Compound	Space group	Case	Method	Remark	Result
LiPd2Y3	P4/mmm	(102) surface	ML-r2SCAN	-	surface energy 1.04 J/m²
K2InGaO4	C2/m	(10-1) surface	ML-r2SCAN	-	surface energy 0.57 J/m²
AlLaTeO₆	P312	(21̄1̄2) surface	ML-r2SCAN	-	ionization energy 6.60 eV
Ga₂La₆C	P2₁/c	-	ML-r2SCAN	-	plasma frequency 1.39 eV
InCs₃SbAs	Ima2	-	ML-r2SCAN+rVV10	-	hole mass 1.30 m_e
Rh₂Sm₃Ge₃	Cmcm	(001) surface	ML-r2SCAN	-	surface energy 1.13 J/m²
MgPtGa₂O₆	R3̄	-	ML-r2SCAN	without LO-TO splitting	highest zone-center phonon 685 cm⁻¹
P1̄ CaGe₂O₅(010) on top of Pnma Sr₂Sn(001)	-	-	ML-r2SCAN+rVV10	this method failed a lab check	work of separation 1.59 J/m²
single-layer bismuth telluride in contact with titanium disulfide	-	-	ML-r2SCAN+rVV10 with HSE06 band edges	this method failed a lab check	electron barrier 0.45 eV
Al₆Ir₆Mg	P4/mmm	-	ML-r2SCAN	-	shear modulus 127 GPa
PbSi₂O₆	P3̄1m	-	ML-r2SCAN+rVV10	-	formation energy -2.31 eV per atom
Ag3Sb2	Fdd2	-	ML-r2SCAN	-	predicted band gap 0.00 eV